amorphous Al$_2$O$_3$/TiO$_2$/La$_2$O$_3$-doped SiO$_2$ (9.1 mol% Al$_2$O$_3$, 6.9 mol% TiO$_2$ and 5.1 mol% La$_2$O$_3$)
functional: ML-r2SCAN+rVV10
remark: a learned potential made the glass
Young's modulus: 69 GPa

amorphous Ge53Sb17S30
functional: ML-r2SCAN+rVV10
remark: a learned potential made the glass
Young's modulus: 47 GPa

monolayer PdS$_2$ in contact with PtTe$_2$
functional: ML-r2SCAN+rVV10
unrelaxed work of separation: 0.3 J/m²

AgGa$_3$As$_2$Se$_2$ [Fmm2, orthorhombic]
functional: ML-DFT (r2SCAN)
remark: without LO-TO splitting
highest zone-center phonon: 269 cm-1

TlF5 [Cmc21]
functional: ML-HSE06+D3
formation energy: -1.1 eV/atom

amorphous Hf50La21Al20Zr9 oxide
functional: ML-r2SCAN with HSE06's shift
remark: a learned potential made the glass; this method failed a lab check
predicted Tauc gap: 5.5 eV

GeS$_2$ [I$\bar{4}$2d, tetragonal], substitutional P on the S site
functional: ML-hybrid DFT (HSE06)
remark: further charges may be stable
transition level above valence band (0/-1): 1.9 eV

monolayer α-In$_2$Se$_3$ (tetrahedral In down) in contact with Cd(0001)
functional: ML-r2SCAN+rVV10
unrelaxed work of separation: 0.4 J/m²

ZrNBr [R-3m], Se on Br's site, in the growth that favours it most
functional: ML-r2SCAN+rVV10 with HSE06 band edges
remark: further charges may be stable
formation energy with Fermi level in mid gap: 1.0 eV

TaIrCu [P-6m2]
functional: ML-DFT (r2SCAN)
predicted band gap: 0.0 eV

Al$_{15}$Ge$_{16}$SbO$_{48}$ [P312, trigonal]
functional: ML-DFT (r2SCAN)
static dielectric constant: 9

RbSc$_{16}$Ag$_3$Au$_{12}$O$_{32}$ [P6$_3$/mmc, hexagonal], substitutional Tm on the Au site
functional: an ML model of the study of a defect (r2SCAN, against HSE06's band edges)
remark: further charges may be stable
defect's formation energy in mid-gap, under the growth that favours it: 5.2 eV

Ca$_3$BiO$_6$ [P2$_1$/c, monoclinic], (10$\bar{1}$)-oriented surface
functional: ML-DFT (r2SCAN)
surface energy: 0.8 J/m2

BaTeO$_2$ [Imm2, orthorhombic]
functional: ML-hybrid DFT (HSE06)
predicted band gap: 1.8 eV

Ag2MgSiTe4 [#121]
functional: ML-r2SCAN+rVV10
electron effective mass: 0.20 m_e

NbGe$_2$/AlN(000$\bar{1}$) metal-semiconductor junction
functional: ML-r2SCAN with HSE06 band edges
remark: this method failed a lab check
electron barrier: 2.6 eV

MgIn$_2$O$_4$ [Fd$\bar{3}$m, cubic], O self-interstitial
functional: ML-r2SCAN with HSE06 band edges
remark: further charges may be stable
transition level above valence band (+1/0): 1.2 eV

BeSiP2 [I-42d], Mo on Be's site, in the growth that favours it most
functional: ML-r2SCAN with HSE06 band edges
remark: further charges may be stable
formation energy with Fermi level in mid gap: 2.6 eV

Ta$_2$Co/GaN(10$\bar{1}$0) metal-semiconductor junction
functional: ML-r2SCAN with HSE06 band edges
remark: this method failed a lab check
electron barrier: 0.7 eV

a-Ge$_{36}$Se$_9$Si$_{35}$Te$_{20}$
functional: ML-DFT (r2SCAN)
remark: a learned potential made the glass
static dielectric constant: 18

Ba$_6$Sr$_2$Ca [P2$_1$/m, monoclinic]
functional: ML-DFT (r2SCAN)
bulk modulus: 10 GPa

CdNbURbSeO10 [Fdd2]
functional: ML-DFT (r2SCAN)
hole mass: 7 m_e

Ba$_6$CaCuRh$_2$O$_{12}$ [P$\bar{1}$, triclinic]
functional: ML-DFT (r2SCAN)
formation energy: -2.3 eV/atom

Mg$_2$CdZnS$_4$ [I$\bar{4}$2m, tetragonal], (102)-oriented surface, from the bulk band edges
functional: ML-DFT (r2SCAN)
ionization potential: 6.6 eV